Approximate values from a learned model for real and hypothetical materials (not calculations):

When Tl₃In₃BrClF₄ (I4/mmm, tetragonal) is calculated with ML-r²SCAN, the m_e* is 0.37 m₀.

When ordered Sr₀.₅Ca₀.₅S (Pnma, orthorhombic) is calculated with ML-r2SCAN+rVV10, the m_e* is 0.54 m₀.

We ran ML-r2SCAN+rVV10 on Tl₆InP₃O₁₄ (C2/c, monoclinic) and found that its m_e* is 0.76 m₀.

We ran ML-r2SCAN, without spin-orbit coupling, over all directions on In₂SiTe (I4̄2d, tetragonal) and found that its m_e* is 0.067 m₀.

When C₁₃H₂₄N₂O (P2/c, monoclinic) is calculated with ML-r2SCAN+rVV10, the m_e* is 4.3 m₀.

We ran ML-r²SCAN on K₂BaPu₂O₇ (I4/mmm, tetragonal) and found that its m_e* is 7.1 m₀.

When Rb5Na10Ag5I12Cl8 (I222) is calculated with ML-r2SCAN+rVV10, the m_e* is 0.42 m₀.

When K₂PtCl₄ (P4/mmm, tetragonal) is calculated with ML-r2SCAN+rVV10, the m_e* is 0.86 m₀.

We ran ML-r²SCAN on CsPb₂ICl₄F₆ (C222₁, orthorhombic) and found that its m_e* is 2.61 m₀.

When WSi2O7 (P4bm) is calculated with ML-r2SCAN+rVV10, the m_e* is 1.97 m₀.

We ran ML-r2SCAN+U on BaZnCo2F8 (P21212) and found that its m_e* is 2.47 m₀.

When ZnSiAs₂ (P4̄2c, tetragonal) is calculated with ML-r2SCAN+rVV10, the m_e* is 0.276 m₀.